AgGeYF$_{6}$ in P$\bar{3}$1c was studied in ML-r²SCAN, where its m$_{h}$* equals 3.4 m₀.
Ce3PuO8 in P2221 was studied in ML-r²SCAN, where its m$_{h}$* equals 6.4 m₀.
Interstitial N in MgHg2S3 in Imm2 was studied in an ML model of the study of a defect (r²SCAN+rVV10, against HSE06's band edges) (remark: further charges may be stable), where its formation energy of the defect with the Fermi level at mid-gap, under growth conditions that favour it equals 3.83 eV.
Within ML-HSE06 + spin-orbit coupling, Si0.9375Ge0.0625/InP on Si(001) (remark: this method failed a lab check) is found to have an electron barrier from Si$_{0.9375}$Ge$_{0.0625}$ into InP of 0.13 eV.
Within ML-RPBE, the (001) face of CuAl$_{3}$O$_{5}$ in P2$_{1}$/m is found to have a sulfur adsorption energy calculated with the RPBE functional of 0.67 eV.
Within ML-r²SCAN+rVV10 with HSE06 band edges, Ti(0001)/ilmenite-type MgTiO$_{3}$(10$\bar{1}$4) is found to have an electron barrier height of 0.75 eV.
Within ML-r²SCAN+rVV10 with HSE06 band edges, Fm-3m Cs2TeCl6(100) on Pm-3m Rb3AuO(110), fit 4 is found to have a hole barrier from Cs$_{2}$TeCl$_{6}$ into Rb$_{3}$AuO of -2.19 eV.
Within ML-r²SCAN+rVV10, the (010) face of C$_{8}$H$_{12}$O$_{4}$ in P$\bar{1}$ is found to have an ionization energy of 5.73 eV.